Output of a DFT surrogate for possibly hypothetical materials (not first-principles results):

Within ML-r2SCAN+rVV10, Fe40H26K2O8 (C2/c) is found to have a formation energy of -0.22 eV/atom. Within ML-DFT-r2SCAN, the Ca–Pt antisite pair in CaPt (Cmcm) (charge: 0) is found to have an energy to exchange two nearby atoms of 4.10 eV. YFe2O5 (Pbam) was studied in ML-DFT-r2SCAN, where its bulk modulus equals 174 GPa. Within ML-r2SCAN+rVV10, amorphous Al66La18Hf16 oxide (remark: a learned potential made the glass) is found to have a density of 5.04 g/cm³.